{"formula": "CaMoP2", "sg": "P63/mmc", "case": "(11-21) surface", "xc": "ML-r2SCAN meta-GGA", "surface energy [J/m²]": 1.29}
{"formula": "AuPd9Co2", "sg": "P4/mmm", "case": "(100) surface plane", "xc": "ML-r2SCAN meta-GGA", "surface energy [J/m²]": 1.71}